ML estimates

crystal & space group & theory & average phonon frequency ⟨ω⟩ [cm-1] \\
\hline
tetragonal MgGa2GeN4 & I-42m & ML-r²SCAN & 434 \\
orthorhombic YSi2 & Pnma & ML-r²SCAN & 226 \\
orthorhombic LaAu & Cmcm & ML-r²SCAN & 79 \\
triclinic Sb5Br5Cl12O10F18 & P1 & ML-r2SCAN+rVV10 & 278 \\
triclinic Na3AuSe2 & P1 & ML-r²SCAN & 127 \\
trigonal Ba6PtRu2O12Cl2 & P-3m1 & ML-r²SCAN & 272 \\
cubic RuSSe & P2_13 & ML-r²SCAN & 256 \\
Li2La6In3AgS15 & Cmc21 & ML-r²SCAN & 184 \\